Estimates, from a fitted model

For each compound: ML-estimated enthalpy of formation [eV per atom]; ML-estimated Young modulus [GPa]; ML-estimated bulk modulus [GPa]; ML-estimated thermal conductivity λ [W m⁻¹ K⁻¹]
Co$_{7}$Ga, -0.09 200 171 45.0
MgN (P63/mmc), -0.70 190 106 11.1
LaAl$_{0.25}$Ir$_{4.75}$, -0.38 230 226 10.8
Y$_{5}$Al$_{3}$, -0.46 90 62 2.22
As$_{3}$Al$_{2}$, -0.45 100 65 5.9
Er$_{0.6}$Ho$_{0.4}$Sb, -1.20 100 65 12.6
TlNbO$_{3}$, -2.29 100 69 2.28
SrTa13, 0.04 170 167 18.2
Sn$_{5}$Pd$_{3}$Au$_{10}$, -0.23 64 120 25.3
K$_{3}$P$_{6}$N$_{11}$, -0.74 150 93 8.4
Dy2GaSe2F5, -3.16 90 72 2.06
Dy$_{6}$WO$_{12}$, -3.60 190 158 2.26
Ni$_{3}$Mo$_{2}$O$_{9}$, -1.71 150 137 4.13
KSrAl$_{2}$H$_{9}$, -0.31 40 22.7 2.45
AgFe, 0.25 120 113 52
Bi$_{31}$Si$_{12}$, 0.03 33 34.5 7.8
VNi2Co, -0.17 260 210 39.2
LuBrS, -2.24 44 27.0 3.11
Nb$_{2}$Cu, 0.02 170 177 28.4
Sr(HO)$_{2}$, -2.01 48 31.8 8.1
Be$_{2}$Si, -0.08 240 105 41.9
OC$_{6}$, -0.14 140 69 36.7
IWO4, -1.54 72 51 2.26
Sm$_{2}$MnN$_{3}$, -1.42 220 159 4.41